Estimates from a network trained on simulations for known or invented materials (not first-principles results)

ML-r²SCAN+rVV10 run on stack of two Cr3Te4 monolayers (remark: this method failed a lab check) finished: work of separation = 0.390 J/m²
ML-PBEsol+U run on La3ScV4O12 (space group Pnma) finished: static permittivity = 26.7